Estimated by a model fitted to DFT

At the ML-predicted HSE06 level, a Cl–F defect pair (Cl_Si–Fᵢ) in 4H-CSi (remark: shallow levels aren't counted) shows an E_CBM - E(−1/−2) of 0.19 eV.

At the ML-estimated HSE06 level, a Ta–Li defect pair (Ta_Hf–Liᵢ) in monoclinic HfO₂ shows an E_b (positive if bound) for neutral pair from neutral constituents of 0.82 eV.

According to estimated HSE06, a vacancy–Co defect pair (Vac_Zr–Coᵢ) in HfO₄Zr (Pc) (chemically ordered alloy) (remark: shallow levels aren't counted) has an E(−2/−3) - E_VBM of 3.92 eV.